A fitted model's guesses for real and hypothetical materials:

When a (01-12) slab of SnO2 (stannic oxide) (space group R-3m) (from the bulk band edges) is calculated with ML-r2SCAN+rVV10, the E_vac − E_VBM is 8.0 eV. When a (1-10) slab of Y2CrCoS3O3 (space group P1) (from the bulk band edges) is calculated with ML-r2SCAN+U, the E_vac − E_VBM is 5.4 eV. When the (10-2) surface of C9H17NO4 (space group P21) (from the bulk band edges) is calculated with ML-HSE06 hybrid DFT, the E_vac − E_VBM is 6.6 eV. When a (100) slab of Sn(PoO3)2 (space group P2_1/c) (from the bulk band edges) is calculated with ML-r2SCAN meta-GGA, the E_vac − E_VBM is 7.0 eV. When a (110) slab of BiTiNbO6 (space group Pna2_1) (from the bulk band edges) is calculated with ML-HSE06 hybrid DFT, the E_vac − E_VBM is 7.1 eV. When the (121) surface of Ge2SiN4 (space group Imma) (from the bulk band edges) is calculated with ML-r2SCAN meta-GGA, the E_vac − E_VBM is 6.5 eV. We ran ML-HSE06 hybrid DFT on a (1-10) slab of Sr2Ni(SeS3)3 (space group P-1) (from the bulk band edges) and found that its E_vac − E_VBM is 5.8 eV. We ran ML-r2SCAN meta-GGA on a (010) slab of Sr2Si5N8 (space group Pmn2_1) (from the bulk band edges) and found that its E_vac − E_VBM is 4.2 eV.